* glassy Se65Sb23Ge12: an ML model of a learned potential density 4.69 g/cm^3
* glassy SiO2-Al2O3-In2O3-Ga2O3 (16.5 mol% Al2O3, 13.7 mol% In2O3 and 13.7 mol% Ga2O3, balance SiO2): ML-r²SCAN+rVV10 (remark: a learned potential made the glass) Young's modulus E 91 GPa
* Ba5CaO6 (C2/m), (100)-oriented surface: ML-r2SCAN specific surface energy 0.38 J m-2
* CoSO4·H2O (C2/c), native oxygen interstitial (O_i), in the growth that favours it most: ML-r²SCAN with HSE06 band edges (remark: further charges may be stable) formation energy with the Fermi level at midgap 2.75 eV
* LiMn3O6 (I41/amd): ML-r2SCAN hole effective mass mp* 3.5 m₀
* amorphous Hf58Mg33Sr9 oxynitride with 6% N: ML-r²SCAN with HSE06's shift (remark: a learned potential made the glass; this method failed a lab check) estimated Tauc gap 4.72 eV
* ZnSb2 (Pna21), (100)-oriented surface, from the bulk band edges: ML-HSE06 ionization energy 4.75 eV
* amorphous Pb72Zn23Ti5 oxide: ML-r²SCAN with HSE06's shift (remark: a learned potential made the glass; this method failed a lab check) estimated Tauc gap 2.68 eV
* Pd5In3 on InAlP2(001): ML-r2SCAN specific interfacial energy 0.80 J m-2
* Sn impurity in W at T = 700 K: ML-r2SCAN GB segregation free energy -1.54 eV
* Ag6Cd6Te11 (P1): ML-r²SCAN+rVV10 shear modulus μ 9.1 GPa
* HgPdRh2O6 (Cmmm): ML-r2SCAN ΔHf -0.72 eV atom⁻¹